Within ML-DD-RSH-CAM, O vacancy in Nb2WMoO11 (space group P21/m) (remark: further charges may be stable) is found to have a (+1/0) thermodynamic transition level above the valence band edge of 3.85 eV.
Within ML-HSE06, interstitial H (H_i) in Sc2MgO6 (space group P4_2/mnm) (remark: further charges may be stable) is found to have a (+1/0) thermodynamic transition level above the valence band edge of 1.04 eV.
Dy on Ru's site in Ru3Al2Si3 (space group P-1) was studied in ML-r²SCAN with HSE06 band edges (remark: further charges may be stable; 4f levels left out), where its (+1/0) thermodynamic transition level above the valence band edge equals 0.19 eV.
A Se monovacancy (V_Se) in Dy3CuGeSe7 (space group P6_3) was studied in ML-HSE06 (remark: further charges may be stable; 4f levels left out), where its (+1/0) thermodynamic transition level above the valence band edge equals 0.47 eV.
Antisite Te on the Ca sublattice (Te_Ca) in Ca3Ge2Te3S2 (space group Pbam) was studied in ML-HSE06 (remark: further charges may be stable), where its (+1/0) thermodynamic transition level above the valence band edge equals 0.33 eV.
A Te atom occupying a Bi lattice site (Te_Bi) in Cs2Bi4O11 (space group C2/m) was studied in ML-r²SCAN with HSE06 band edges (remark: further charges may be stable), where its (+1/0) thermodynamic transition level above the valence band edge equals 1.81 eV.
An Y atom occupying a Ba lattice site (Y_Ba) in Ba5Pt2O9 (space group P321) was studied in ML-r²SCAN with HSE06 band edges (remark: further charges may be stable), where its (+1/0) thermodynamic transition level above the valence band edge equals 2.32 eV.
Antisite In on the Li sublattice (In_Li) in LiIn2PSe2 (space group I-4m2) was studied in ML-r²SCAN+rVV10 with HSE06 band edges (remark: further charges may be stable), where its (+1/0) thermodynamic transition level above the valence band edge equals 1.75 eV.
Antisite Hg on the Zn sublattice (Hg_Zn) in HgZn2O3 (space group R-3m) was studied in ML-HSE06 (remark: further charges may be stable), where its (+1/0) thermodynamic transition level above the valence band edge equals 0.30 eV.
Within ML-HSE06, interstitial C in C8H8N6NiS2 (space group P21/c) (remark: further charges may be stable) is found to have a (+1/0) thermodynamic transition level above the valence band edge of 1.15 eV.
La on Ca's site in Ca3Al3NbSi2O14 (space group P321) was studied in ML-r²SCAN with HSE06 band edges (remark: further charges may be stable), where its (+1/0) thermodynamic transition level above the valence band edge equals 4.40 eV.
A N atom occupying an O lattice site (N_O) in Li6Ho(BO3)3 (space group P2_1/c) was studied in ML-DD-RSH-CAM (remark: further charges may be stable; 4f levels left out), where its (+1/0) thermodynamic transition level above the valence band edge equals 2.19 eV.
An As monovacancy (V_As) in SrGaAsS (space group R3m) was studied in ML-DD-RSH-CAM (remark: further charges may be stable), where its (+1/0) thermodynamic transition level above the valence band edge equals 0.97 eV.
The La self-interstitial (La_i) in LaInSe3 (space group R3m) was studied in ML-HSE06 (remark: further charges may be stable), where its (+1/0) thermodynamic transition level above the valence band edge equals 1.32 eV.
Within ML-r²SCAN with HSE06 band edges, a P atom occupying a Si lattice site (P_Si) in ZnSiAs2 (space group I-42d) (remark: further charges may be stable) is found to have a (+1/0) thermodynamic transition level above the valence band edge of 1.29 eV.
Within ML-r²SCAN with HSE06 band edges, an Y atom occupying a Sr lattice site (Y_Sr) in SrWON2 (space group P3_1) (remark: further charges may be stable) is found to have a (+1/0) thermodynamic transition level above the valence band edge of 1.75 eV.